Crystal; Space group; Case; Method; E_form [eV]
BaPdAs5; P4/mmm; V_As^{×} center, As-rich; ML-GGA-PBEsol; 0.2